BaMgGe in No. 129; ML-r²SCAN; longitudinal wave speed cL 3.86 km s⁻¹
MgAlGeO4 in No. 62; ML-r²SCAN+U; longitudinal wave speed cL 7.73 km s⁻¹
Ba4Bi6Sb3Pd4 in No. 115; ML-r²SCAN; longitudinal wave speed cL 3.05 km s⁻¹
Au2Rh in No. 12; ML-r²SCAN; longitudinal wave speed cL 3.67 km s⁻¹